Estimates from a network trained on simulations for materials that may not exist.

Formula; Space group; Theory; m_e* along c [mₑ]
AlGaSn2S5; Cmc2_1; ML-r²SCAN+rVV10; 0.61
Yb(IO3)3; P2_1/c; ML-r²SCAN; 30
Cs2SnAuSe4; Amm2; ML-r²SCAN+rVV10; 1.64
FeP2O4; P42/mbc; ML-r²SCAN+U; 1.73
Na9La4P11Se9O29; I4/mmm; ML-r²SCAN; 2.01
La4O4Se2S; Amm2; ML-r²SCAN; 3.8
Rb2IrO3; Fddd; ML-r²SCAN; 23.1
Ba2AgYO4; P4/mmm; ML-r²SCAN; 1.44
RbNa2VO4; I-42m; ML-r²SCAN; 2.83
GdOCl; P21/c; ML-r²SCAN+rVV10; 9.3
Li4AgF5; Immm; ML-r²SCAN; 0.93
Cs2Li2MoWS4O4; P-1; ML-r²SCAN+rVV10; 5.0